According to ML-r2SCAN with HSE06 band edges, Zr_Y in YBiO3 (Pnma) (in the growth that favours it most) (remark: further charges may be stable) has a formation energy at the VBM for charge state -1 of 4.47 eV.